Estimates, from a fitted model

# ML-estimated high-frequency dielectric constant; ML-estimated E_g [eV]; ML-estimated Young's modulus [GPa]; ML-estimated bulk modulus [gigapascals]; ML-estimated atomic volume [Å³/atom]
InAl6C3N3 | 6.0, 1.86, 255, 168, 11.52
Fe12Mg2Sr2O22 | 4.83, 1.98, 154, 151, 11.62
Hf0.9Y0.1O1.9 | 4.39, 5.79, 239, 192, 11.62
Ba3NbIn3O10 | 4.26, 3.63, 163, 136, 14.56
Na2HgSn2Se6 | 6.0, 1.97, 24.6, 21.0, 29.0
MgP12Se15Cl8 | 5.8, 2.35, 19.8, 13.7, 27.0
Sr1.4Ca0.6GdSbO6 | 3.81, 4.24, 177, 140, 13.88
CdScAsO | 10.4, 1.35, 93, 88, 17.20